Estimates from a network trained on simulations for possibly hypothetical materials (not calculations)

When La<sub>2</sub>Fe<sub>3</sub>Ni (R-3m) is calculated with ML-DFT (r2SCAN), the plasma frequency is 2.9 eV.